Formula  Symmetry  Method  Result
C14H16N8O4Pt  P-1, triclinic  ML-r2SCAN shifted to the HSE06 gap + spin-orbit coupling  birefringence at 589 nm 0.45
DyZn12Ga2Ni4  I4/m  ML-r2SCAN  hydrostatic bulk modulus 114 GPa
CdZn3Te4  P-43m, cubic  ML-HSE06  estimated least direct gap 1.98 eV
Sc10Si5Ir2Rh4  I-43m, cubic  ML-r2SCAN  rms Fermi velocity 2.37 ×10⁵ m/s
SrLaGaTiO6  R3, rhombohedral  ML-r2SCANh, of the electrons alone, at long wavelengths  refractive index 2.15
KPb2Cl5  I4/mcm, tetragonal  ML-HSE06  reflectance below the gap 0.106
Fe15O28  P-1, triclinic  ML-r2SCAN+U  magnetisation 0.013 T
C12H21ClN2O  P-1, triclinic  ML-GW (G0W0 from r2SCAN)  estimated least direct gap with spin-orbit coupling 6.76 eV
Ta3V12Te4N2  P2221  ML-r2SCAN  reflectance (450 nm) 53.8 %
PuGeF7  P1, triclinic  ML-r2SCAN+U  estimated band gap with spin-orbit coupling 1.55 eV
Y3PtGa3Zn2  P-62m  ML-r2SCAN  sunlight absorbed by an opaque piece 45.0 %
La2Mg4In6Ir3Pd  Cmmm, orthorhombic  ML-r2SCAN  resistivity times mean free path 19.3 ×10⁻¹⁶ Ω m²
Mn4Ni8IrPd3  P-3m1, trigonal  ML-r2SCAN  size of the spin polarisation at Fermi level 38.5 %
Y7In3NiGe4  Cmmm, orthorhombic  ML-r2SCAN  resistivity times mean free path 32.3 ×10⁻¹⁶ Ω m²
LaSc3Cr4O12  Im-3, cubic  ML-r2SCAN+U  distance to the next valence band of its spin 0.003 eV
CsUO2(SeO3)Cl  P2_1/c, monoclinic  ML-r2SCAN + spin-orbit coupling  conduction spin splitting 0.0 meV